Values estimated by a neural network for known or invented materials

Crystal & Symmetry & System & Method & Remark & Result \\
\hline
Sr$_{2}$SiSe$_{4}$ & #11 & - & ML-DFT-r2SCAN & - & estimated bandgap 2.65 eV \\
crystalline Ca3AuN4 on amorphous HfSiO4 with 2 O/nm² between them & - & - & ML-DFT-r2SCAN & a learned potential made the glass; this method failed a lab check & Φ$_{m}$,eff 4.11 eV \\
C2H10N2S4W & R3m & N vacancy & ML-DD-RSH-CAM & further charges may be stable & (1+/0) charge transition level above the VBM 1.58 eV \\
CrNi & #11 & - & ML-DFT-r2SCAN & - & G-modulus 84 GPa \\
P63/mmc Ti2GaC(0001) on P21/c Sr2B2O5(001) & - & - & ML-r2SCAN+rVV10 with HSE06 band edges & this method failed a lab check & Schottky barrier Φ$_{n}$ 0.90 eV \\
amorphous Ta52As32Sr13Sc3 oxynitride with 10% N & - & - & an ML model of a learned potential & - & density 5.81 g/cm^3 \\
glassy Sb$_{23}$Ge$_{4}$Se$_{46}$Ga$_{27}$ & - & - & ML-r2SCAN+D3 & a learned potential made the glass & energy of formation per atom -0.37 eV/atom \\
Pnma MoO$_{3}$(100)/Fd-3m La$_{2}$Hf$_{2}$O$_{7}$(110) interface & - & - & ML-r2SCAN+rVV10 & this method failed a lab check & work of separation 0.40 J m-2 \\